A fitted model's guesses for possibly hypothetical materials (not simulated directly).

We ran ML-r²SCAN+rVV10 on the Ti2AlN(0001)/Lu2WO6(001) interface (remark: this method failed a lab check) and found that its work of separation (WoS) is 3.34 J m⁻².
When the KBr(100)/rhombohedral Ga2O3(01-12) interface is calculated with ML-r²SCAN+rVV10 (remark: this method failed a lab check), the work of separation (WoS) is 0.49 J m⁻².
We ran ML-r²SCAN+rVV10 on the Pt(110)/RuSi(110) interface (remark: this method failed a lab check) and found that its work of separation (WoS) is 4.80 J m⁻².
When the Cr2AlC(0001)/LaSeF(0001) interface is calculated with ML-r²SCAN+rVV10 (remark: this method failed a lab check), the work of separation (WoS) is 1.57 J m⁻².
We ran ML-r²SCAN+rVV10 on Fm-3m PbS(100) on I-42d CuInS2(110) (remark: this method failed a lab check) and found that its work of separation (WoS) is 0.58 J m⁻².
We ran ML-r²SCAN+rVV10 on the LaNi2(100)/GaP(100) interface, lattice match 2 (remark: this method failed a lab check) and found that its work of separation (WoS) is 3.03 J m⁻².
We ran ML-r²SCAN+rVV10 on the TaS2(0001)/Ta2O5(110) interface (remark: this method failed a lab check) and found that its work of separation (WoS) is 0.42 J m⁻².
When the CuS(0001)/ScNiSb(110) interface is calculated with ML-r²SCAN+rVV10 (remark: this method failed a lab check), the work of separation (WoS) is 1.93 J m⁻².
When Pm-3m HfRu(110) on Im-3m V(110), fit 2 is calculated with ML-r²SCAN+rVV10 (remark: this method failed a lab check), the work of separation (WoS) is 5.30 J m⁻².
When the TiN(100)/CuAl(001) interface is calculated with ML-r²SCAN+rVV10 (remark: this method failed a lab check), the work of separation (WoS) is 1.74 J m⁻².
We ran ML-r²SCAN+rVV10 on P63/mmc Mg(0001) on Fd-3m C(100) (remark: this method failed a lab check) and found that its work of separation (WoS) is 3.28 J m⁻².
We ran ML-r²SCAN+rVV10 on the tetragonal PbTiO3(210)/ZnTe(110) interface (remark: this method failed a lab check) and found that its work of separation (WoS) is 0.60 J m⁻².